Surrogate-model predictions

formula; symmetry; system; method; migration enthalpy [eV]
GeO2; P42/mnm; Br migration by the interstitial mechanism, rutile, charge +1; ML-predicted r2SCAN; 0.58